Predictions of a model fitted to DFT for known or invented materials (not simulated directly):

ML-r2SCAN+rVV10 run on Al2BiSb [P21/c], (010) surface finished: ionization potential = 4.83 eV
ML-r²SCAN run on YSeS (10-1) [P21/c, no. 14] finished: ionization potential = 5.06 eV
ML-r2SCAN+U run on VAl3O6 (010) [P2/c, no. 13] finished: ionization potential = 5.42 eV
ML-r2SCAN+rVV10 run on Hf3Mg2Se8 (100) [P213, no. 198] finished: ionization potential = 6.09 eV
ML-r2SCAN+D4 run on Ga5CuS8 (30-1) [C2, no. 5] finished: ionization potential = 5.86 eV
ML-r²SCAN run on AcOSe (100) [Cmce, no. 64] finished: ionization potential = 5.40 eV
ML-r2SCAN+rVV10 run on SnMgAs2 (102) [I-42d, no. 122] finished: ionization potential = 5.31 eV
ML-r²SCAN run on Ra5Sb2O2 [P4/mmm], (102) surface finished: ionization potential = 2.10 eV